Ge_{i} in Ca2Ge7O16 in P-4b2 (in the growth that favours it most) was studied in ML-r2SCAN with HSE06 band edges (remark: further charges may be stable), where its formation energy with the Fermi level at midgap equals 0.34 eV.
V_{Te} in iron osmium telluride (FeOsTe4) in P2/m (in the growth that favours it most) was studied in ML-r2SCAN with HSE06 band edges (remark: further charges may be stable), where its formation energy with the Fermi level at midgap equals 3.11 eV.
Within ML-r2SCAN with HSE06 band edges, interstitial Gd in Y3Gd5O12 in Ia-3d (in the growth that favours it most) (remark: further charges may be stable) is found to have a formation energy with the Fermi level at midgap of -1.15 eV.
Mg_{Te} in Mg2Ca7Sb2Te6 in P-1 (in the growth that favours it most) was studied in ML-r2SCAN+rVV10 with HSE06 band edges (remark: further charges may be stable), where its formation energy with the Fermi level at midgap equals 2.39 eV.
C_{O} in Sr3Te2O9 in P63/mmc was studied in an ML model of the study of a defect (r2SCAN, against HSE06's band edges) (remark: further charges may be stable), where its ΔEf of the defect at midgap under optimal growth conditions for its formation equals 5.71 eV.
Cu_{i} in indium niobium sulfide (InNbS4) in P2/c was studied in an ML model of the study of a defect (r2SCAN, against HSE06's band edges, with one trapped carrier's self-interaction removed) (remark: further charges may be stable), where its ΔEf of the defect at midgap under optimal growth conditions for its formation equals -0.17 eV.
Within ML-r2SCAN with HSE06 band edges, La_{Ca} in Mg3CaSiN4 in I41/a (in the growth that favours it most) (remark: further charges may be stable) is found to have a formation energy with the Fermi level at midgap of -0.43 eV.
Within an ML model of the study of a defect (r2SCAN, against HSE06's band edges), interstitial H in Ge3Si in P-4m2 (remark: further charges may be stable) is found to have a ΔEf of the defect at midgap under optimal growth conditions for its formation of 2.12 eV.
Within ML-r2SCAN+rVV10 with HSE06 band edges, Te on Sb's site in Sb2Te2S in R-3m (in the growth that favours it most) (remark: further charges may be stable) is found to have a formation energy with the Fermi level at midgap of 0.66 eV.
Within ML-r2SCAN with HSE06 band edges, Zn on Sr's site in Sr3W2O9 in C2/c (in the growth that favours it most) (remark: further charges may be stable) is found to have a formation energy with the Fermi level at midgap of 1.56 eV.
Within ML-r2SCAN+rVV10 with HSE06 band edges, As_{P} in barium phosphide (BaP3) in C2/m (in the growth that favours it most) (remark: further charges may be stable) is found to have a formation energy with the Fermi level at midgap of 0.04 eV.
F vacancy in HgHo3Si2O8F2 in C2/c (in the growth that favours it most) was studied in ML-r2SCAN with HSE06 band edges (remark: further charges may be stable), where its formation energy with the Fermi level at midgap equals 1.32 eV.
Ho_{Hg} in magnesium mercury cadmium telluride (MgHg2CdTe4) in I-42m (in the growth that favours it most) was studied in ML-r2SCAN+rVV10 with HSE06 band edges (remark: further charges may be stable), where its formation energy with the Fermi level at midgap equals 0.97 eV.
Ca_{i} in calcium magnesium arsenide (Ca2MgAs2) in Cmc21 (in the growth that favours it most) was studied in ML-r2SCAN+rVV10 with HSE06 band edges (remark: further charges may be stable), where its formation energy with the Fermi level at midgap equals 0.90 eV.
Within an ML model of the study of a defect (r2SCAN+rVV10, against HSE06's band edges, with one trapped carrier's self-interaction removed), B_{i} in PrSeI in Pmmn (remark: further charges may be stable) is found to have a ΔEf of the defect at midgap under optimal growth conditions for its formation of 3.28 eV.
Within ML-r2SCAN with HSE06 band edges, N_{O} in BaBiO3 (barium bismuth oxide) in C2/m (in the growth that favours it most) (remark: further charges may be stable) is found to have a formation energy with the Fermi level at midgap of 4.08 eV.
V_{Te} in Al3Li2KSb2Te2Br2 in P-4m2 was studied in an ML model of the study of a defect (r2SCAN+rVV10, against HSE06's band edges) (remark: further charges may be stable), where its ΔEf of the defect at midgap under optimal growth conditions for its formation equals 1.96 eV.
Within ML-r2SCAN with HSE06 band edges, W_{Nb} in copper tantalum niobium selenide (Cu6TaNbSe8) in F-43m (in the growth that favours it most) (remark: further charges may be stable) is found to have a formation energy with the Fermi level at midgap of 0.25 eV.
S_{P} in ZnP2 (zinc diphosphide) in P21/c (in the growth that favours it most) was studied in ML-r2SCAN with HSE06 band edges (remark: further charges may be stable), where its formation energy with the Fermi level at midgap equals 1.71 eV.
F_{Se} in GeSeS in P21/c (in the growth that favours it most) was studied in ML-r2SCAN+rVV10 with HSE06 band edges (remark: further charges may be stable), where its formation energy with the Fermi level at midgap equals 1.26 eV.
Interstitial O in YBiO3 in R3c (in the growth that favours it most) was studied in ML-r2SCAN with HSE06 band edges (remark: further charges may be stable), where its formation energy with the Fermi level at midgap equals 0.46 eV.
Within an ML model of the study of a defect (r2SCAN, against HSE06's band edges), Cu_{i} in GaHoPO in P63/mmc (remark: further charges may be stable) is found to have a ΔEf of the defect at midgap under optimal growth conditions for its formation of 1.91 eV.
Interstitial Cr in KCrTe2 in R-3m (in the growth that favours it most) was studied in ML-r2SCAN+rVV10 with HSE06 band edges (remark: further charges may be stable), where its formation energy with the Fermi level at midgap equals 1.76 eV.
Within ML-r2SCAN+rVV10 with HSE06 band edges, N on Se's site in Na2Cu2NpSe4 in C2/m (in the growth that favours it most) (remark: further charges may be stable) is found to have a formation energy with the Fermi level at midgap of 2.44 eV.